Estimates, from a fitted model

Columns: ML-estimated effective mass [m₀]; ML-estimated band gap [eV]
Pb0.9Sr0.1Se | 0.067 0.43
RuSi0.6Ge0.4 | 1.46 0.23
Ir2Se3 | 0.62 0.88
EuCd0.08Zn1.92Sb2 | 0.193 0.45
Cd1.45In1.1Zr0.045Sn0.405O4 | 0.206 3.01
AgBr0.8Cl0.2 (Fm-3m, no. 225) | 0.271 2.58
KP2Cl7 | 2.35 4.16
NaLaTe2 | 0.52 2.33
Eu2S3 | 0.64 1.69
Hf0.4Ti0.6O2 | 2.55 3.45
Ce(GaSe2)3 | 1.61 1.97
AsCl2.7F0.3 | 1.70 4.54
AgSe (I4/mcm) | 0.301 0.79
RbAg5Te3 | 0.163 0.61
Ga7Al2N9 | 0.248 3.87
CsGa4.94La0.06S8 | 0.354 3.50
K3Zn3MoAs5 | 1.06 0.90
Sr4TmB3O10 (Cm, no. 8) | 0.57 6.00
Ge3Si2As6O25 | 0.53 4.98
NdY2N3 | 0.248 1.53
SiN | 0.69 3.77
RbIn5Se8 | 0.186 1.90
CrAsS4 | 1.08 1.15
In0.17Ga0.83As | 0.0454 1.16
SbI | 0.221 0.94
RbAg4S3 | 0.286 1.29
ScTeI | 1.00 1.51
TeICl | 0.63 1.71
Ga5AgSe8 (Fd-3m) | 0.161 1.76
Cd2Si | 0.155 0.51